Estimated by a model fitted to DFT

monoclinic hafnium oxide (P21/c), Lu substituting for Hf next to N at an interstitial site / ML-predicted HSE (remark: shallow levels aren't counted) / transition level above valence band (0/-1) 2.83 eV
4H-SiC (P63mc), C on Si's site next to Zn on C's site / estimated HSE (remark: shallow levels aren't counted) / transition level above valence band (+2/+1) 0.14 eV
HfZrO4 (Pc), vacancy of Hf next to a vacancy of Hf, an ordered alloy / ML-HSE (remark: shallow levels aren't counted) / transition level above valence band (-2/-3) 2.04 eV
quartz (silica) (P3221), B substituting for Si next to Zn substituting for Si / estimated HSE (remark: shallow levels aren't counted) / transition level above valence band (-2/-3) 4.67 eV
baddeleyite (zirconia), Cd substituting for Zr next to Cl at an interstitial site / ML-HSE (remark: shallow levels aren't counted) / transition level above valence band (-2/-3) 4.03 eV
wurtzite gallium nitride, In substituting for Ga next to Cl at an interstitial site / ML-estimated HSE (remark: shallow levels aren't counted) / transition level above valence band (+1/0) 2.3 eV
diamond cubic Si (Fd-3m), Ag on Si's site next to interstitial Cr / ML-predicted HSE (remark: shallow levels aren't counted) / transition level above valence band (+1/0) 0.41 eV